# A fitted model's guesses for real and hypothetical materials (not first-principles results)

| formula | symmetry | theory | surface energy [J/m2] |
|---|---|---|---|
| (110) Ba2MnGeO6 surface | No. 225 | ML-r²SCAN+rVV10 | 1.2 |
| (110) ScRuB4 surface | No. 55 | ML-r2SCAN meta-GGA | 2.6 |